Predictions of a model fitted to DFT:

Within ML-r²SCAN with hybrid band edges, GaN with an a-Ba0.7Be0.3O overlayer (remark: a learned potential made the glass; this method failed a lab check) is found to have a conduction band discontinuity (barrier for electrons) of 1.1 eV.
amorphous Si0.6Ge0.4O1.6 on GaN was studied in ML-r²SCAN with hybrid band edges (remark: a learned potential made the glass; this method failed a lab check), where its conduction band discontinuity (barrier for electrons) equals 2.6 eV.
Within ML-r²SCAN with hybrid band edges, MoS2 monolayer with an a-Al0.8La0.2O1.5 overlayer (remark: a learned potential made the glass; this method failed a lab check) is found to have a conduction band discontinuity (barrier for electrons) of 2.8 eV.
amorphous Lu0.9Si0.1O1.55 on GaN was studied in ML-r²SCAN with hybrid band edges (remark: a learned potential made the glass; this method failed a lab check), where its conduction band discontinuity (barrier for electrons) equals 1.7 eV.